None of the values below was calculated or measured; each is a machine-learned estimate of what the named method would yield. Some random noise has been added.

In the estimated DFT (r2SCAN) description of interstitial Ti at the buried interface of VRh-covered Si (001) (remark: an idealized interface), the interface segregation energy (lowest-energy interface site minus semiconductor bulk site) is -2.24 eV.
The estimated DFT (r2SCAN) data give the dopant segregation energy for S on a host lattice site where PtGe2 meets Si (001) (remark: an idealized interface) as -2.98 eV.
The interfacial segregation energy (energy at the preferred interface site, taking the semiconductor interior as zero) for substitutional Sb on the Si site at the interface of Pt2Sn3 (relaxed from COD 1522860) on Si (111) (remark: an idealized interface), according to estimated DFT (r2SCAN), is -0.9 eV.
In estimated DFT (r2SCAN), the segregation energy (minimum dopant energy over interface sites minus its energy within the semiconductor) associated with an extra F atom between lattice sites at the interface of Zr5Si3 on Si (111) (remark: an idealized interface) is -3.1 eV.
Method: estimated DFT (r2SCAN); property: interface segregation energy (referenced to the dopant inside the semiconductor, negative if the best interface site attracts it); structure: Sb on the Si sublattice placed at the Sc5Si3-on-SiGe (001) interface (remark: an idealized interface); value: -0.9 eV.
The short answer is that the estimated DFT (r2SCAN) dopant segregation energy (best interface site relative to the semiconductor interior, negative if the interface is preferred) for the Ti_i defect in the interfacial region of C49-TiSi2/Ge (110) (remark: an idealized interface) is -2.8 eV.
Note on one B atom in an interstitial position at the boundary between Ge (111) and a film of PtSi (remark: an idealized interface): segregation energy (minimum dopant energy over interface sites minus its energy within the semiconductor) with estimated DFT (r2SCAN) is -2.40 eV.
